Estimates for ideal, clean interfaces

ML-r²SCAN+rVV10 gives the interface between Os(0001) and YAlO₃(010) (remark: this method failed a lab check: a work of adhesion's change between two substrates) a W_sep of 2.16 J m-2.
ML-r²SCAN+rVV10 predicts that P63/mmc Be(0001) on Fm-3m K2Se(111) (remark: this method failed a lab check: work of separation) has a W_sep of 0.44 J m-2.
ML-r²SCAN+rVV10 predicts that orthorhombic Cu₂SnTe₃(010)/cubic Mo₃Si(110) has a W_sep of 3.02 J m-2.
ML-r²SCAN+rVV10 predicts that Ca(111) on HfSiO4(100) (zircon structure) (remark: this method failed a lab check: a work of adhesion's change between two substrates) has a W_sep of 1.34 J m-2.